Task: estimate the ML-HSE06 + spin-orbit coupling result for Al0.8125Ga0.1875As0.6875P0.3125/Al0.5625Ga0.4375As on GaAs(001) (remark: this method failed a lab check).
Answer: hole barrier from the first layer into the second layer -0.3 eV

Q: What does ML-r2SCAN meta-GGA give for a-Si-Y-O-N (cation ratio Si:Y = 73:27, N/(N+O) = 0.32) (remark: a learned potential made the glass)?
A: The energy of formation is -2.5 eV per atom.

Q: What does ML-r2SCAN meta-GGA give for PdIr(110) (P4/mmm)?
A: The work function is 5.1 eV.

Task: estimate the ML-r2SCAN meta-GGA result for PdSc$_4$S$_7$ (C2/m).
Answer: G 34 GPa

Task: estimate the ML-r2SCAN meta-GGA result for a Pt$_2$Te$_3$ contact to CdZnTe$_2$(110).
Answer: interfacial energy per unit area (γ$_{int}$) 0.7 J/m2

Task: estimate the ML-r2SCAN meta-GGA result for a-TaTiO$_x$ (Ta:Ti = 68:32) (remark: a learned potential made the glass).
Answer: static relative permittivity 22

Task: estimate the ML-r2SCAN meta-GGA result for the (111) surface of Na4RuH6 (P4/mnc).
Answer: meta-GGA (r2SCAN) adsorption energy for *N 0.7 eV

Q: What does ML-r2SCAN meta-GGA give for amorphous Si72Y17Ca11 oxynitride with 47% N (remark: a learned potential made the glass)?
A: The static relative permittivity is 10.

Task: estimate the ML-HSE06 hybrid DFT result for Hg$_2$Al$_4$Te$_3$Se$_3$SO (C2/c).
Answer: predicted band gap 2.0 eV

Q: What does ML-r2SCAN+D3 give for amorphous Ge28As24S48 (remark: a learned potential made the glass)?
A: The predicted E$_g$ excluding tail states is 1.8 eV.

Task: estimate the ML-r2SCAN+rVV10 with HSE06 band edges result for ML SnS supported on RhTe$_2$ (remark: this method failed a lab check).
Answer: Schottky barrier height for electrons 1.5 eV

Q: What does an ML model of the study of adsorption in HSE06+D4 (starting from r2SCAN+rVV10's structures) give for Be$_7$Ca$_3$Se$_6$S$_5$(102) (I$\bar{4}$2d)?
A: The adsorption energy ΔE_H calculated with HSE06+D4 is 0.4 eV.

Q: What does ML-r2SCAN meta-GGA give for Fe$_5$Ag$_2$NaS$_9$ (P2$_1$) (at 300 kelvin)?
A: The k$_L$ (no isotope scattering) is 0.8 W/(m·K).

Task: estimate the ML-r2SCAN+rVV10 result for CdHgSb$_2$ (P2$_1$2$_1$2$_1$).
Answer: bulk modulus 42 GPa

Q: What does ML-r2SCAN meta-GGA give for Sc2Mn3Ir (P63/mmc)?
A: The ΔE$_f$ is -0.5 eV per atom.

Task: estimate the ML-r2SCAN+rVV10 with HSE06 band edges result for ML TiS$_3$ supported on Sn(101) (remark: this method failed a lab check).
Answer: Schottky barrier height for electrons 0.2 eV